compound  space group  functional  remark  estimated least direct gap [eV]
K5TcO6  C2/m  ML-r²SCAN  -  2.01
post-titanite CaGe2O5  -  ML-r²SCAN  -  3.78
Eu2TiMoO8  I-4  ML-r²SCAN  -  0.43
Li7N2Br  Cmmm  ML-r²SCAN  -  2.16
BiTaO4  I41md  ML-r²SCAN  -  3.01
Li2CaPdO4  P2/m  ML-r²SCAN  -  1.30
MgVSe2  P2_1/c  ML-HSE  -  2.60
NaTbO2  Pnma  ML-HSE  4f levels left out  5.48
Y211 (BaY2CuO5)  Pnma  ML-HSE  -  3.74
Fr2NaSmCl6  Fm-3m  ML-HSE  4f levels left out  6.44
MnZn2Ge4O9  Pnma  ML-r2SCAN+U  -  2.20
CaTl6ZnCd4F18  P-3m1  ML-r²SCAN  -  4.22
C8H8CdN4S2  C2/c  ML-HSE  -  4.44
Rb3Pb2Cl7  I-43m  ML-r2SCAN+rVV10  -  3.19
La2Ni2O5  Pnma  ML-r2SCAN+U  -  2.33
FrCoF4  I4/mcm  ML-HSE  -  3.98
Na3Mg6Sc(PO4)6  R-3c  ML-HSE  -  6.98
Hg3TeSe2  C2  ML-r2SCANh  -  1.46
Co5Ta2Te2O14  P-1  ML-r2SCAN+U+rVV10  -  2.53
ScZr(CN2)2N  I4/m  ML-r2SCAN+rVV10  -  2.26
potassium hexafluoroplumbate (K2PbF6)  P-3m1  ML-r²SCAN  -  4.34
BeSe2O5  P2_1/c  ML-r²SCAN  -  4.23
SrZnBe4As4  P-3m1  ML-HSE  -  1.55
CoPaO4  Pca2_1  ML-r2SCAN+U  -  1.59